Surrogate-model predictions for known or invented materials (not calculations):

At the ML-r2SCAN+rVV10 level, Na(100) on top of tetragonal BaTiO3(100), fit 2 (remark: this method failed a lab check) shows an ideal work of separation of 1.38 J/m².
According to ML-DFT (r2SCAN), MnAu2 (I4/mmm) (remark: without LO-TO splitting) has a highest optical phonon frequency at Γ of 182 cm^-1.
At the ML-DFT (r2SCAN) level, crystalline Zr3MoN4 in contact with a-Al2O3, with 7 O/nm² at the interface (remark: a learned potential made the glass) shows a W_sep (unrelaxed) of 4.05 J/m².
At the ML-r2SCAN+rVV10 level, cubic TaN(100) on top of BaS(100) (remark: this method failed a lab check) shows an ideal work of separation of 0.77 J/m².
At the ML-r2SCAN+rVV10 with HSE06 band edges level, a FeCo(110)/AlInN2(010) [wurtzite (10-10)] Schottky contact (remark: this method failed a lab check) shows an electron barrier height of 0.62 eV.
According to ML-DFT (r2SCAN), the (110) surface of Ti2Pd9Te (P4/mmm) has a vacuum work function of 4.48 eV.
At the ML-r2SCAN+rVV10 level, the (106) surface of Th2NS (I-42d) shows an E_surf of 1.37 J/m².
At the ML-r2SCAN+rVV10 level, a ZrSiTe contact to Sb2Te3 monolayer shows a W_ad (unrelaxed) of 0.28 J/m².
At the ML model of the bands' velocities (r2SCAN, with PBEsol's spin-orbit correction) level, FePd (Cmmm) shows a Drude plasma frequency calculated with r2SCAN of 6.33 eV.
According to ML-hybrid DFT (HSE06), a Se atom occupying a Sn lattice site in monoclinic tin tantalum oxide SnTa2O6 (C2/c) (remark: further charges may be stable) has a transition level ε(0/+1) measured from the VBM of 1.09 eV.
At the ML-r2SCAN+rVV10 level, As/O site exchange in monoclinic As2O3 (C2/m) (charge: 0) shows an energy required to interchange two atoms on nearby lattice sites of 4.38 eV.
At the ML-r2SCAN+rVV10 level, a (01-12)-oriented rhombohedral cesium magnesium gallium bromide Cs6Mg5GaBr18 surface (R-3c) shows an E_surf of 0.26 J/m².